- Y2O3 (C2/m), N_O defect: ML-DD-RSH-CAM (remark: further charges may be stable) charge-state transition level (0/−) referenced to the VBM 3.02 eV
- V2ZnCuPd2F18 (Pmma): ML-r²SCAN+U conduction-band effective mass 10.8 m_e
- Ce2Si2S7 (P-1): ML-r²SCAN+D4 K0 43.5 GPa
- amorphous Si86P14: ML-DFT (r2SCAN) (remark: a learned potential made the glass) energy of formation ΔEf 0.15 eV atom⁻¹